Values estimated by a neural network (not calculations).

With ML-r2SCAN+rVV10, we obtain for Rb6Y6Hf2TiSe18 in I4mm, no. 107 a conduction-band effective mass of 1.42 m_0.
Calculations on amorphous Cr87Zr13 oxide with ML-r2SCAN+rVV10 (remark: a learned potential made the glass) yield a ΔE_f of -2.23 eV atom⁻¹.
Calculations on the (101) surface of Na3AlP2 in Ibam with ML-r2SCAN yield a surface energy σ of 0.52 J m-2.
Calculations on KNaO in P4/nmm, no. 129 with ML-r2SCAN yield a bulk modulus B of 41.5 GPa.
With ML-r2SCAN+rVV10, we obtain for glassy Sn–In–Si–Hf–O (15.2 at.% Sn, 12.4 at.% In, 5.7 at.% Si, 2.1 at.% Hf and 64.6 at.% O) (remark: a learned potential made the glass) a ΔE_f of -2.07 eV atom⁻¹.
With ML-r2SCAN+rVV10 with HSE06 band edges, we obtain for orthorhombic LaScO3(111) on top of monoclinic Cu2SiS3(010) a valence-band edge of the film above that of the substrate of -2.56 eV.
With ML-r2SCAN+rVV10, we obtain for Sc5SbTe4 in R-3m, no. 166 a modulus of elasticity in shear of 37.9 GPa.
Calculations on YPtUO6 in P-31c, no. 163 with ML-r2SCAN yield an effective mass (holes) of 5.6 m_0.
With ML-r2SCAN with HSE06 band edges, we obtain for TiRu on diamond(110) (remark: this method failed a lab check) an electron Schottky barrier of 4.35 eV.
Calculations on a NbN contact to c-BN(110) with ML-r2SCAN yield an interfacial energy of 2.69 J m-2.
Calculations on non-crystalline Si–Sb–Te (15 at.% Si, 71 at.% Sb and 14 at.% Te) with ML-r2SCAN+D3 (remark: a learned potential made the glass) yield a formation energy E_f of 0.06 eV atom⁻¹.
With ML-r2SCAN, we obtain for Ti7Ir(CO3)16 in P-1, no. 2 a modulus of elasticity in shear of 26.5 GPa.
Calculations on the Au(001)–LiGaO2(010) (β-NaFeO2 structure) interface with ML-r2SCAN+rVV10 (remark: this method failed a lab check) yield an interfacial work of separation of 0.96 J m-2.
Calculations on the (11-21) LaPdIn surface in P-62m, no. 189 with ML-r2SCAN yield a r²SCAN adsorption energy of S of -2.63 eV.
Calculations on Cs4H2IF in P-3m1, no. 164 with ML-r2SCAN+rVV10 yield a conduction-band effective mass of 0.58 m_0.
With ML-r2SCAN, we obtain for a dilute Co dopant in palladium in Fm-3m, no. 225 a solution energy relative to the elemental solute of -0.13 eV.
With ML-r2SCAN on a learned potential's paths, we obtain for Fe migration by the vacancy mechanism in La3FeAlS7 in P63 (charge: 2, path: the easiest) an activation energy for migration of 0.72 eV.
With ML-r2SCAN with HSE06's shift, we obtain for amorphous Sc54P24As22 oxide (remark: a learned potential made the glass; this method failed a lab check) an estimated optical band gap (Tauc) of 5.59 eV.
With ML-r2SCAN+U, we obtain for molybdenum(V) fluoride in C2/m, no. 12 (temperature: 300 K) an isotopically pure lattice thermal conductivity of 1.15 W/mK.
Calculations on the (20-1) surface of Mg2Rh3O8 in C2/m with ML-r2SCAN yield a workfunction of 6.06 eV.
With ML-r2SCAN, we obtain for a (110) slab of potassium tellurate(VI) in Fddd, no. 70 an ionisation energy of 6.45 eV.
With ML-HSE06, we obtain for glassy Ga3Se2 (remark: a learned potential made the glass) an estimated E_g excluding tail states of 2.16 eV.
Calculations on LaZn2InAl in I-4m2 with ML-r2SCAN yield an unscreened plasma frequency of 4.56 eV.
With ML-r2SCAN and HSE06, we obtain for Ba3(CO3)Cl4 in Pnma, no. 62 a total (electronic + ionic) dielectric constant of 8.6.